Values estimated by a neural network for known or invented materials

Compound, Space group, System, Method, Remark, Result
BaTiO3 (barium titanate), "R3m, No. 160", interstitial antimony, "an ML model of the study of a defect (r2SCAN, against HSE06's band edges, with one trapped carrier's self-interaction removed)", further charges may be stable, "defect's formation energy in mid-gap, under the growth that favours it 5.24 eV"
LiMgAlCdP4, "P2_1, No. 4", "lithium-on-aluminum antisite, in the growth environment that most promotes this defect", ML-r2SCAN with HSE06 band edges, further charges may be stable, formation energy with Fermi level in mid gap 1.16 eV
Lu3AlO6 (lutetium aluminum oxide), "Cmc2_1, No. 36", "zinc atom occupying an oxygen lattice site, in the growth environment that most promotes this defect", ML-r2SCAN with HSE06 band edges, further charges may be stable, formation energy with Fermi level in mid gap 3.23 eV
SbGePS, "R3m, No. 160", "phosphorus-site vacancy, in the growth environment that most promotes this defect", ML-r2SCAN with HSE06 band edges, further charges may be stable, formation energy with Fermi level in mid gap 1.30 eV